# A fitted model's guesses for possibly hypothetical materials (not calculations)

ML-DFT (r2SCAN) gives Co$_{7}$Pt [Fm$\bar{3}$m, #225] (remark: without LO-TO splitting) a highest optical phonon frequency at Γ of 283 1/cm.

ML-r²SCAN+rVV10 gives NiSb$_{2}$Se$_{6}$ [C2, #5] (remark: without LO-TO splitting) a highest optical phonon frequency at Γ of 264 1/cm.

ML-DFT (r2SCAN) gives InPO$_{4}$ [C222$_{1}$, #20] (remark: without LO-TO splitting) a highest optical phonon frequency at Γ of 1161 1/cm.

ML-r²SCAN+rVV10 predicts that GeTe [P21/m] (remark: without LO-TO splitting) has a highest optical phonon frequency at Γ of 176 1/cm.

ML-r²SCAN+rVV10 gives AgCuInLaTe$_{4}$ [I$\bar{4}$, #82] (remark: without LO-TO splitting) a highest optical phonon frequency at Γ of 176 1/cm.

ML-r²SCAN+U predicts that LiCoVO4 [Cmcm] (remark: without LO-TO splitting) has a highest optical phonon frequency at Γ of 888 1/cm.

ML-DFT (r2SCAN) gives EuPd3O4 [Pm-3n] (remark: without LO-TO splitting) a highest optical phonon frequency at Γ of 551 1/cm.

ML-DFT (r2SCAN) predicts that Be$_{2}$Zn$_{2}$Ga$_{2}$CuSe$_{8}$ [P$\bar{1}$, #2] (remark: without LO-TO splitting) has a highest optical phonon frequency at Γ of 478 1/cm.

ML-DFT (r2SCAN) predicts that Sc5Y11O24 [I222] (remark: without LO-TO splitting) has a highest optical phonon frequency at Γ of 641 1/cm.

ML-r²SCAN+U+rVV10 predicts that Cs$_{3}$TiCl$_{6}$ [C2/c, #15] (remark: without LO-TO splitting) has a highest optical phonon frequency at Γ of 317 1/cm.

ML-r²SCAN+rVV10 predicts that P$_{2}$Te$_{5}$ [C2/m, #12] (remark: without LO-TO splitting) has a highest optical phonon frequency at Γ of 392 1/cm.

ML-DFT (r2SCAN) predicts that Mn$_{2}$CrPo$_{3}$S [Cm, #8] (remark: without LO-TO splitting) has a highest optical phonon frequency at Γ of 311 1/cm.